* HgAgTe3AsS4 (P-31c): ML-r2SCAN electron density of states mass 0.7 m_e
* Ba2CuGa7 (P-4m2): ML-r2SCAN elastic constant (C33) 93 GPa
* Cs3NbO5 (Pnma): ML-r2SCAN+rVV10 cohesive energy 4.8 eV/atom
* TaIrY2 (P4/mmm): ML-r2SCAN absorption of a small sphere in water (700 to 1350 nm) 4.8 μm²/μm³
* IrTa4Si3 (I4/mcm): ML-r2SCAN resistivity times mean free path along worst axis 26 ×10⁻¹⁶ Ω m²
* C5H4BaN2O5 (P-1): ML-r2SCAN+rVV10 estimated least direct gap slope with log volume 1.3 eV
* TcW (Pm-3m): ML-r2SCAN transverse sound speed 2.9 km/s
* Rh2AlSc9S18 (Cmc21): ML-r2SCAN birefringence 0.08
* CuNaF2 (R-3m): ML-r2SCAN+U minimum lattice thermal conductivity 0.77 W/(m K)
* InBeCdAgTe4 (I-4): ML-r2SCAN minimum lattice thermal conductivity 0.40 W/(m K)
* fcc Ag (100) deposited on layered LiNbO2 (0001): ML-r2SCAN+rVV10 shortest distance across 2.8 Å
* MgMn2P2O8Cl2 (P1): ML-r2SCAN+U magnetisation 0.05 T
* Mo4WCa5O15 (P1): ML-r2SCAN+U estimated gap slope with log volume 1.2 eV
* NbGa2MoTi3 (Fd-3m): ML-r2SCAN unscreened plasma energy of free electrons 2.5 eV
* AgCo2Ga2Al8Sc5 (P1): ML-r2SCAN net magnetic moment 0.00 μB per atom
* SrMg3SnN4 (Cm): ML-r2SCAN largest clamped film e31f 1.2 C/m²